Q: What does ML-r2SCAN give for Ga3GeBiPd2Au (space group P1)?
A: The predicted band gap is 0.00 eV.

Q: What does ML-r2SCAN give for Mg2Zr7Rh6 (space group P6_3/mmc)?
A: The predicted band gap is 0.00 eV.

Task: estimate the ML-HSE06 result for Sn2(BF4)F3 (space group P21/c).
Answer: high-frequency dielectric constant 2.59

Task: estimate the ML model of a dielectric-dependent hybrid with spin–orbit coupling result for a β-(In0.25Ga0.75)2O3/β-AlGaO3 heterostructure on β-Al1.25In0.25Ga0.5O3(−201) (remark: this method failed a lab check).
Answer: VBO (first layer − the second layer) 0.55 eV

Q: What does ML-RPBE give for a (100)-oriented surface of Rb2Pd3S4 (space group Fddd)?
A: The energy of oxygen adsorption with the revised Perdew–Burke–Ernzerhof (RPBE) functional is 1.89 eV.

Task: estimate the ML-r²SCAN+rVV10 result for Mn2GeS3 (space group Pnma).
Answer: E_form -0.75 eV/atom

Q: What does ML-r²SCAN+rVV10 give for silicon potassium oxynitride glass (Si0.82K0.18O0.502N0.819) (remark: a learned potential made the glass)?
A: The ρ is 2.77 g/cm3.

Task: estimate the ML-r2SCAN result for a (100)-oriented surface of Ti3CuC (space group Pm-3m).
Answer: work function Φ 3.96 eV